Values estimated by a neural network (not first-principles results):

With ML-r2SCAN+rVV10 with HSE06 band edges, we obtain for the V (110)/NaTaO$_{3}$ (001) interface a Schottky barrier height for electrons of 0.03 eV.
Calculations on the Al$_{3}$Sc (111)/MgF$_{2}$ (101) interface with ML-r2SCAN+rVV10 with HSE06 band edges yield a Schottky barrier height for electrons of 2.66 eV.
With ML-r2SCAN+rVV10 with HSE06 band edges, we obtain for the Bi (0001)/Sr-ended SrHfO$_{3}$ (010) interface a Schottky barrier height for electrons of 3.57 eV.
With ML-r2SCAN+rVV10 with HSE06 band edges, we obtain for the AgMg (110)/HfGeO$_{4}$ (112) interface a Schottky barrier height for electrons of 2.29 eV.
With ML-r2SCAN+rVV10 with HSE06 band edges, we obtain for the In (101)/BaO (001) interface a Schottky barrier height for electrons of 0.90 eV.
With ML-r2SCAN+rVV10 with HSE06 band edges, we obtain for Tl(0001) on CuAlO2(01−12) (delafossite structure) a Schottky barrier height for electrons of 1.22 eV.
With ML-r2SCAN+rVV10 with HSE06 band edges, we obtain for CoAl(110) on Mg2SiO4(100) (olivine structure) a Schottky barrier height for electrons of 3.39 eV.
With ML-r2SCAN+rVV10 with HSE06 band edges, we obtain for Ti(0001) on ZrSiO4(100) (zircon structure) a Schottky barrier height for electrons of 1.63 eV.